Approximate values: calculated results with some random noise added.

Estimated E_bind (neutral defects, positive means attraction) for Si on In's site next to Te on As's site in CuAu-I ordered InGaAs2 (P-4m2, an ordered alloy) (approximate DFT-HSE06): -0.6 eV.
If approximate r2SCAN+rVV10 is used for P42/nmc HfO2(100) on F-43m ScPtSb(110), the resulting ideal work of separation (W_sep) is 1.1 J m-2.
For a system consisting of a film of Sr3SiO5(110) on rhombohedral MoS2(0001), the approximate r2SCAN+rVV10 with HSE06 band edges valence band step from MoS2 to Sr3SiO5 is about 0.5 eV.
Q: What is the approximate DFT-r2SCAN E_bind ((Ga_Al–Vac_Al)^{0} formed from Ga_Al^{0} + Vac_Al^{0}, positive means attraction) for the Vac_Al-Ga_Al associate in theta-alumina? A: -0.05 eV.
We report the approximate r2SCAN+rVV10 with HSE06 band edges valence band step from BaO2 to ZnO for a film of ZnO(11-20) on BaO2(001) as about 0.22 eV.
For tin incorporated on aluminum, gallium or indium sites at the interface between In0.5Al0.5P and the In0.5Ga0.5P(001) substrate (impurity sheet density 1.55×10¹⁴ cm⁻²), the energy difference ΔE when replacing Ga in the fourth In0.5Ga0.5P atomic layer, measured from the main interface site at the approximate DFT-r2SCAN level of theory is 0.01 eV.
We consider the Ti_Si-F_C associate in 4H-silicon carbide, for which the approximate DFT-HSE06 E_bind ((F_C–Ti_Si)^{3+} formed from F_C^{3+} + Ti_Si^{0}, positive means attraction) is about 0.89 eV.
For a system consisting of arsenic diffusing interstitially in gallium oxide (Ga2O3) (C2/m, monoclinic, β-phase, net charge +5) (remark: r2SCAN's barrier changed by +0.31 eV from the smaller supercell to the larger, so it may not be converged in the cell's size; In r2SCAN a form with the displaced host atom further from the guest, or the host further rearranged, lies up to 0.4 eV below the lowest compact form), the approximate DFT-r2SCAN upper limit of the migration energy for three-dimensional diffusion is 1.89 eV.
System: the Si0.75Ge0.25/Si(001) heterojunction with Tl on an interfacial Ge or Si site (impurity sheet density 1.69×10¹⁴ cm⁻²) (remark: the alloy is an ordered stand-in); functional: approximate DFT-r2SCAN; impurity energy in bulk Si0.75Ge0.25 relative to bulk silicon: -0.17 eV.
Method: approximate HSE06+SOC; property: valence band step from GaP to GaAs0.25P0.75; structure: GaAs0.25P0.75/GaP on GaP(001); value: 0.4 eV.
We report the approximate r2SCAN+rVV10 with HSE06 band edges valence band step from GeI2 to PtSe2 for monolayer GeI2 stacked on monolayer PtSe2 (remark: this method failed a lab check: barrier for holes) as about 1.0 eV.
For a system consisting of oxygen diffusing interstitially in aluminum (Al), the approximate DFT-r2SCAN energy barrier for three-dimensional migration is about 0.95 eV.
The approximate r2SCAN+rVV10 with HSE06 band edges prediction for the n-SBH of P4/mcc NbTe4(100) on P-4m2 InGaP2(100) [zincblende (110)] (remark: this method failed a lab check: a barrier's change between two metals on one substrate) is 1.08 eV.
We report the approximate r2SCAN with HSE06 band edges n-SBH for a ScPd2Ga/Ge(110) Schottky junction (remark: this method failed its lab check) as 0.4 eV.
At the approximate HSE06+SOC level, the conduction band step from InP to In0.8125Al0.1875As0.75P0.25 for the InP–In0.8125Al0.1875As0.75P0.25 heterointerface, coherently strained to (001)-oriented InP is -0.09 eV.
For Ta on Sn's site next to a vacancy of O in rutile SnO2 (P42/mnm), the approximate DFT-HSE06 (+/3+) transition level below the conduction band is about 1.2 eV.
